Surrogate-model predictions

4H-carborundum, selenium-fluorine pair (Se_C–F_C) by ML-estimated hybrid DFT (HSE06) (remark: shallow levels aren't counted) -> charge-state transition level (+1/+2) referenced to the VBM 1.99 eV
beta-gallia in C2/m, #12, nickel-copper pair (Ni_Ga–Cu_Ga) by ML-hybrid DFT (HSE06) (remark: shallow levels aren't counted) -> charge-state transition level (0/+1) referenced to the VBM 1.07 eV
wurtzite AlN in P63mc, Be on Al's site next to interstitial Be by ML-hybrid DFT (HSE06) (remark: shallow levels aren't counted) -> charge-state transition level (-1/+1) referenced to the VBM 4.71 eV
monoclinic HfO2 in P21/c, interstitial Hf next to interstitial Na by ML-predicted hybrid DFT (HSE06) (remark: shallow levels aren't counted) -> charge-state transition level (-2/-1) referenced to the VBM 5.63 eV
α-quartz silicon dioxide in P3221, #154, potassium-phosphorus pair (K_i–P_Si) by estimated hybrid DFT (HSE06) (remark: shallow levels aren't counted) -> charge-state transition level (-2/0) referenced to the VBM 7.41 eV
beta-trisilicon tetranitride, tin-germanium pair (Sn_Si–Ge_Si) by ML-predicted hybrid DFT (HSE06) (remark: shallow levels aren't counted) -> charge-state transition level (-2/0) referenced to the VBM 4.2 eV
Si2N2O in Cmc21, P on Si's site next to W on Si's site by ML-estimated hybrid DFT (HSE06) (remark: shallow levels aren't counted) -> charge-state transition level (-3/-2) referenced to the VBM 6.05 eV
diamond cubic elemental silicon in Fd-3m, #227, iron-copper pair (Fe_i–Cu_i) by ML-hybrid DFT (HSE06) (remark: shallow levels aren't counted) -> charge-state transition level (0/+1) referenced to the VBM 0.92 eV